Rough figures, taken from calculations and perturbed at random

At the approximate HSE06 level, the H_i–La_Hf center in ordered Hf0.5Zr0.5O2 (Pc) (ordered alloy) shows a pair binding energy for La_Hf^-1 + H_i^+1 → (La_Hf–H_i)^0 (energy released on pairing) of 0.25 eV.
According to approximate HSE06, F on O's site next to W on In's site in InGaZnO4 (P2/m) (an ordered alloy) has a pair binding energy for F_O^+1 + W_In^+2 → (F_O–W_In)^+3 (energy released on pairing) of -0.66 eV.
At the approximate HSE06 level, the Va_S–W_Mo center in 2H-moly disulfide (P63/mmc) shows a pair binding energy for n-type limit, EF = Ec (energy released on pairing) of -0.07 eV.
According to approximate HSE06, Al on Si's site next to Al on Si's site in ZrSiO4 (I41/amd) has a transition level (0/-2) above Ev of 1.03 eV.
At the approximate HSE06 level, the Va_Al–Mg_Al center in AlN (aluminium nitride) (remark: Mg_Al–v_Al can rearrange into a lower defect; v_Al can rearrange into a lower defect) shows a pair binding energy for Mg_Al^-1 + Va_Al^-1 → (Mg_Al–Va_Al)^-2 (energy released on pairing) of -0.6 eV.
According to approximate r2SCAN, tin diffusing interstitially in GaP (gallium monophosphide) (q = 0) has a migration barrier for 3D diffusion of 1.3 eV.
At the approximate HSE06 level, As on Si's site next to As on Si's site in alpha-quartz SiO2 (P3221) (remark: the host may rearrange around As_Si–As_Si(0)) shows a pair binding energy for neutral pair from neutral constituents (energy released on pairing) of 2.11 eV.
According to approximate HSE06, the Si_Sc defect in cubic scandium sesquioxide has a transition level (+1/-1) above Ev of 5.02 eV.